Approximate values from a learned model for real and hypothetical materials (not first-principles results):

With ML-r2SCAN+rVV10, we obtain for monoclinic CaSr2In2Sb4 (C2/m) an estimated bandgap of 0.00 eV. Calculations on Pd3(SbO4)2 (Cmce) with ML-r2SCAN+U (remark: without LO-TO splitting) yield a highest optical phonon frequency at Γ of 742 cm⁻¹.